Calculated results with some random noise added

{"compound": "HfZrO4", "space_group": "Pc", "system": "Ta on Hf's site next to Y on Zr's site, an ordered alloy", "method": "approximate HSE06", "E_bind (positive if bound) for (Ta_Hf–Y_Zr)× formed from Ta_Hf• + Y_Zr′ [eV]": 0.2}
{"compound": "alpha-quartz SiO2", "system": "defect pair of Si-site Mg and Si-site Zr", "method": "approximate HSE06", "E_bind (positive if bound) for (Mg_Si–Zr_Si)′′ formed from Mg_Si′′ + Zr_Si× [eV]": -0.11}
{"compound": "α-GaN", "system": "defect pair of Ga-site Fe and the Ga self-interstitial", "method": "approximate HSE06", "remark": "Fe_Ga–Ga_i(+1) has rearranged away from the named sites", "E_bind (positive if bound) for neutral pair from neutral constituents [eV]": 3.13}
{"compound": "c-Si", "system": "defect pair of a substitutional Ge atom and an interstitial Fe atom", "method": "approximate HSE06", "E_bind (positive if bound) for n-type limit, E_F = E_c [eV]": -0.11}
{"compound": "corundum (Al2O3)", "system": "defect pair of O-site C and O-site C", "method": "approximate HSE06", "remark": "C_O–C_O(-4) may not be converged; a level of C_O–C_O may be missing", "E_bind (positive if bound) for n-type limit, E_F = E_c [eV]": -0.29}
{"compound": "HfO2", "space_group": "Pca21", "system": "C on O's site next to N on O's site", "method": "approximate HSE06", "E_bind (positive if bound) for (C_O–N_O)× formed from C_O• + N_O′ [eV]": 1.71}
{"compound": "ZB GaAs", "system": "defect pair of Ga-site In and As-site Si", "method": "approximate HSE06", "E_bind (positive if bound) for E_F = E_v + E_g/2 [eV]": 0.05}
{"compound": "monoclinic ZrO2", "space_group": "P21/c", "system": "defect pair of O-site C and Zr-site Y", "method": "approximate HSE06", "E_bind (positive if bound) for (C_O–Y_Zr)′′′ formed from C_O′′ + Y_Zr′ [eV]": -0.89}
{"compound": "bixbyite In2O3", "system": "defect pair of O-site N and a missing In atom", "method": "approximate HSE06", "E_bind (positive if bound) for (N_O–v_In)•• formed from N_O•• + v_In× [eV]": 5.78}
{"compound": "beta-Ga2O3", "space_group": "C2/m", "system": "defect pair of Ga-site In and O-site N", "method": "approximate HSE06", "E_bind (positive if bound) for n-type limit, E_F = E_c [eV]": -0.05}
{"compound": "cubic Sc2O3", "system": "defect pair of Sc-site Zr and a missing O atom", "method": "approximate HSE06", "E_bind (positive if bound) for (Zr_Sc–v_O)••• formed from Zr_Sc• + v_O•• [eV]": -0.71}
{"compound": "wurtzite AlN", "space_group": "P63mc", "system": "defect pair of Al-site Ti and an interstitial H atom", "method": "approximate HSE06", "E_bind (positive if bound) for (Ti_Al–H_i)•• formed from Ti_Al• + H_i• [eV]": -0.44}
{"compound": "h-BN", "space_group": "P63/mmc", "system": "Be on B's site next to C on N's site", "method": "approximate HSE06", "E_bind (positive if bound) for (Be_B–C_N)′′ formed from Be_B′ + C_N′ [eV]": -2.15}